A machine-learned model estimated all of the following values to approximate the stated functional; they are not calculations or measurements. Some random noise has been added.

When Pd at a substitutional site paired with a Cl interstitial defect in silicon is treated with surrogate HSE06, the pairing energy (energy cost of separating the pair) for neutral defects is 1.45 eV.
The surrogate r2SCAN prediction for the relaxed separation energy per unit area of the Au(111)/CoSi(110) (FeSi type) interface after the addition of Ti at 9.8 atoms per nm² (remark: not checked against measurements) is about 2.94 J m-2.
Going by surrogate r2SCAN, the relaxed separation work for an overlayer of Au(001) on Hf-terminated SrHfO3(101) (orthorhombic perovskite type) with 6.0 atoms of F per square nanometre at the buried interface (remark: not checked against measurements) should be 1.3 J m-2.
Entry for the Cu(111)/N-terminated TaN(10-12) (tungsten carbide structure) interface with H at an areal density of 9.7 nm^-2 (remark: not checked against measurements): surrogate r2SCAN interfacial work of separation (both surfaces relaxed, impurity retained by the one that binds it more strongly) = about 1.0 J m-2.
Density functional theory with surrogate r2SCAN puts the relaxed work of adhesion for Au(001) bonded to Pd2Si(11-21) (Fe2P type) with C at 7.5 atoms per nm² in between (remark: not checked against measurements) at 0.5 J m-2.
Here the attachment energy (one extra neutral interstitial joining a neutral cluster, positive if bound) for interstitial Sc bound to the C2V complex in silicon is given by surrogate HSE06 as 5.4 eV.
Our surrogate r2SCAN estimate of the interfacial work of separation for Ta(110) deposited over 13.3 atoms/nm² of N on C-terminated Ti3AlC(111) (antiperovskite type) (remark: not checked against measurements) is 3.3 J m-2.
Note on interstitial Mo next to interstitial Zr in 3C-SiC (F-43m): binding energy (positive if they attract) (between neutral defects) with surrogate HSE06 is 3.4 eV.
We consider Sn(100) in contact with Co-terminated CoSi(111) (FeSi type) across an interface containing 4.5 atoms of C per square nanometre (remark: this method has passed no lab check, and failed one on pairs that react), for which the surrogate r2SCAN+rVV10 work of separation after relaxation is about 1.42 J m-2.
For Fe(110)/O-terminated PdCoO2(0001) (delafossite type) with C at an areal density of 8.8 nm^-2 between film and substrate (remark: not checked against measurements), we find the surrogate r2SCAN relaxed separation work to be 2.29 J m-2.
Here the segregation energy per dopant atom for the AuCu3/Si(001) heterointerface hosting the In_Si substitutional defect (remark: an idealized interface) is given by surrogate r2SCAN as -1.40 eV.
With surrogate r2SCAN+rVV10, the relaxed work of separation (impurity left on the energetically preferred surface) for TiN(001) in contact with TiO2-terminated SrTiO3(001) (cubic perovskite type) across an interface containing 7.9 atoms of F per square nanometre (remark: this method failed a lab check: a work of adhesion's change between two substrates) is about 1.47 J m-2.
